Estimates for ideal, clean interfaces

estimated r2SCAN+rVV10 gives Hf(0001) on HfSiO4(100) (zircon structure) (remark: this method failed a lab check: a work of adhesion's change between two substrates) a work of separation of 1.72 J/m².